monoclinic Cu2Mn3O10PtY2 (C2/m) was studied in ML-HSE06, where its estimated E_gap equals 1.9 eV.

A neutral germanium monovacancy in tetragonal Ga2GeTe (I-42d) (Ge-rich chemical potentials) was studied in ML-r2SCAN+rVV10, where its defect formation enthalpy ΔHf equals 2.3 eV.

melt-quenched amorphous 88.3SiO2·11.7Lu2O3 was studied in ML-r2SCAN with HSE06's shift (remark: a learned potential made the glass; this method failed a lab check), where its estimated band gap energy by the Tauc method equals 6.6 eV.

the W host with Ge solute at T = 650 K was studied in ML-r2SCAN, where its ΔG_seg at grain boundaries equals -1.5 eV.